Estimates, from a fitted model

Columns: ML-estimated formation energy [eV/atom]; ML-estimated room-temperature thermal conductivity [W/(cm K)]; ML-estimated Debye temperature θ_D [K]; ML-estimated average volume per atom [Å^3]
Mn$_3$S$_4$, -0.9, 0.0229, 318, 18.64
Sr$_2$PtO$_4$, -2.2, 0.0285, 376, 14.01
SbAs3O9, -1.4, 0.0382, 340, 13.84
KInO$_2$, -1.9, 0.059, 415, 14.34
Sn$_{0.27}$Ti$_{0.81}$Nb$_{0.9}$Cr$_{4.02}$, -0.07, 0.186, 484, 13.94
Tl$_3$Cd$_2$Ag$_{27}$Se$_{15}$S$_2$, -0.20, 0.00199, 145, 22.1
LaSnNi$_2$, -0.52, 0.129, 235, 19.50
Co$_{0.04}$Al$_{0.96}$F$_3$, -3.8, 0.084, 590, 11.09
As$_3$Ni$_7$, -0.31, 0.122, 328, 12.19
EuPt, -1.0, 0.143, 173, 24.3
CsC$_2$, 0.03, 0.0496, 145, 28.1
YErBr$_6$, -2.2, 0.0096, 145, 34.8
Zn$_3$CdP, -0.10, 0.0338, 245, 19.15
NH$_4$Fe(SO$_4$)$_2$, -1.2, 0.0178, 386, 10.38
Ta5Al3, -0.27, 0.153, 323, 16.86
LiRhS$_2$, -0.9, 0.0469, 371, 15.62
HfRu$_{0.75}$Rh$_{0.25}$, -0.9, 0.55, 326, 16.90
Dy3Bi2, -0.9, 0.0313, 184, 28.7
Ca$_5$Pb$_3$ (P6$_3$/mcm), -0.61, 0.0127, 205, 32.0
Zr$_2$Cu$_3$, -0.15, 0.176, 299, 16.05
AuH$_2$, 0.25, 0.113, 175, 10.74
LuNi3, -0.41, 0.192, 317, 13.90
BiS$_{0.5}$Se$_{0.5}$I (Pnma), -0.38, 0.0058, 132, 30.9
Ti0.2Pb0.8O2, -1.4, 0.060, 354, 13.02